# Predictions of a model fitted to DFT for possibly hypothetical materials (not simulated directly)

| Crystal | Method | Remark | ΦBn [eV] |
|---|---|---|---|
| orthorhombic RuB2 (110) contact to tetragonal SnO2 (100) | ML-r2SCAN+rVV10 with HSE06 band edges | this method failed a lab check | -0.32 |
| cubic Li (100) contact to trigonal Si3N4 (10-10) | ML-r2SCAN+rVV10 with HSE06 band edges | this method failed a lab check | 3.13 |
| hexagonal Ta4AlC3 (0001) contact to cubic TlCl (110), coincidence cell 2 | ML-r2SCAN+rVV10 with HSE06 band edges | this method failed a lab check | 0.14 |
| tetragonal Nb5Se4 (110) contact to rhombohedral CdCN2 (11-20) | ML-r2SCAN+rVV10 with HSE06 band edges | this method failed a lab check | 1.67 |
| orthorhombic Pd7Se4 (110) contact to cubic ZnTe (110) | ML-r2SCAN+rVV10 with HSE06 band edges | this method failed a lab check | 1.35 |
| Pm-3n Mo3Si(110) on P213 RuSi(100) | ML-r2SCAN+rVV10 with HSE06 band edges | this method failed a lab check | 0.43 |
| cubic NdCd (110) contact to cubic BP (110) | ML-r2SCAN+rVV10 with HSE06 band edges | this method failed a lab check; 4f levels left out | 1.26 |
| cubic RuAl (111) contact to HgZnSe2 (001) (P-4m2) [zincblende (100)] | ML-r2SCAN+rVV10 with HSE06 band edges | this method failed a lab check | -0.21 |
| monoclinic MoTe2 (001) contact to cubic GaSb (100) | ML-r2SCAN+rVV10 with HSE06 band edges | this method failed a lab check | 0.83 |
| cubic Cu (110) contact to rhombohedral BaTiO3 (11-20) | ML-r2SCAN+rVV10 with HSE06 band edges | this method failed a lab check | 0.23 |
| Fm-3m NbN(100) on P63mc ZnS(10-10) | ML-r2SCAN+rVV10 with HSE06 band edges | this method failed a lab check | 1.04 |
| cubic Ca (111) contact to cubic InAs (110) | ML-r2SCAN+rVV10 with HSE06 band edges | this method failed a lab check | -0.50 |
| P63/mmc La(0001) on R-3m CuFeO2(01-12) | ML-r2SCAN+rVV10 with HSE06 band edges | this method failed a lab check | 0.70 |
| Pnma NiSi(001) on P4/nmm NdSF(001) | ML-r2SCAN+rVV10 with HSE06 band edges | this method failed a lab check; 4f levels left out | -0.17 |
| monoclinic CoGe (100) contact to monoclinic Ga2O3 (100) | ML-r2SCAN+rVV10 with HSE06 band edges | this method failed a lab check | 0.39 |
| I4/mmm NbGa3(001) on I-42m Cu2ZnGeSe4(001) | ML-r2SCAN+rVV10 with HSE06 band edges | this method failed a lab check | 0.05 |
| P63/mmc Pt2B(0001) on P63mc BeO(0001)A | ML-r2SCAN+rVV10 with HSE06 band edges | this method failed a lab check | 5.45 |
| cubic Na (100) contact to orthorhombic CaH2 (011) | ML-r2SCAN+rVV10 with HSE06 band edges | this method failed a lab check | 0.91 |
| Fm-3m Al(111) on I-42m Cu2CdSnTe4(001) | ML-r2SCAN+rVV10 with HSE06 band edges | this method failed a lab check | 0.09 |
| I41md NbP(001) on Pnma BaH2(100) | ML-r2SCAN+rVV10 with HSE06 band edges | this method failed a lab check | 1.16 |
| cubic Co2FeSi (111) contact to orthorhombic SiS2 (110) | ML-r2SCAN+rVV10 with HSE06 band edges | this method failed a lab check | 1.52 |
| orthorhombic Ag3Sn (001) contact to orthorhombic Nd2S3 (100) | ML-r2SCAN+rVV10 with HSE06 band edges | this method failed a lab check; 4f levels left out | -0.27 |
| hexagonal Ti3Al (10-10) contact to tetragonal Nd2O2Te (103) | ML-r2SCAN+rVV10 with HSE06 band edges | this method failed a lab check; 4f levels left out | 0.46 |
| cubic Mo (100) contact to cubic ZnGa2O4 (100) | ML-r2SCAN+rVV10 with HSE06 band edges | this method failed a lab check | 0.67 |
| cubic TiRu (100) contact to tetragonal MgSiAs2 (101) | ML-r2SCAN+rVV10 with HSE06 band edges | this method failed a lab check | 0.80 |
| trigonal Ta2C (0001) contact to cubic SrCl2 (111) | ML-r2SCAN+rVV10 with HSE06 band edges | this method failed a lab check | 2.02 |
| orthorhombic Cu3Sn (001) contact to tetragonal SrO2 (001) | ML-r2SCAN+rVV10 with HSE06 band edges | this method failed a lab check | 3.07 |
| hexagonal AlB2 (0001) contact to cubic SnF3 (100) | ML-r2SCAN+rVV10 with HSE06 band edges | this method failed a lab check | 0.91 |
| Fm-3m Au(100) on R-3 CaPdF6(01-12) | ML-r2SCAN+rVV10 with HSE06 band edges | this method failed a lab check | 0.72 |
| cubic ThTe (110) contact to cubic BN (110) | ML-r2SCAN+rVV10 with HSE06 band edges | this method failed a lab check | 2.31 |
| hexagonal Ti2AlC (0001) contact to cubic PtP2 (100) | ML-r2SCAN+rVV10 with HSE06 band edges | this method failed a lab check | 1.02 |
| cubic Al (110) contact to monoclinic In2Ge2O7 (010) | ML-r2SCAN+rVV10 with HSE06 band edges | this method failed a lab check | -0.14 |